formula & symmetry & system & method & remark & result \\
\hline
ScZrCoNiP$_2$ & No. 160 & temperature: 300 & ML-r2SCAN meta-GGA & - & isotope-pure κ$_{ph}$ at T = 300 K, averaged over directions (BTE, r2SCAN) 15.1 W/(m K) \\
SrPa$_4$O$_{10}$ & No. 139 & - & ML-r2SCAN meta-GGA & without LO-TO splitting & highest Γ-point phonon frequency 566 1/cm \\
film of NdMg$_2$ (111) (Fd$\bar{3}$m) on Rb$_2$O (111) (Fm$\bar{3}$m) & - & - & ML-r²SCAN+rVV10 & this method failed a lab check & separation work 0.47 J m-2 \\
K (110)/LaScO$_3$ (001) (orthorhombic perovskite structure) interface & - & - & ML-r²SCAN+rVV10 with HSE06 band edges & - & Schottky barrier height for electrons 1.51 eV \\
ZnNiIr$_4$O$_{10}$ & No. 36 & - & ML-r²SCAN+U & - & formation energy from the elements -1.03 eV/atom \\
Ge$_{0.40625}$Si$_{0.59375}$/Ge$_{0.96875}$Si$_{0.03125}$ interface on Si(001) & - & - & ML-HSE06 with spin–orbit coupling & this method failed a lab check & electron barrier from Si$_{0.59375}$Ge$_{0.40625}$ into Si$_{0.03125}$Ge$_{0.96875}$ 0.24 eV \\
BiOF & P3m1 & - & ML-r²SCAN+U+rVV10 & - & shear modulus 33.2 GPa \\
amorphous gallium-silicon-sulfur (53 at.% Ga, 13 at.% Si and 34 at.% S) & - & - & ML-r²SCAN+D3 & a learned potential made the glass & estimated bandgap without tail states 1.81 eV \\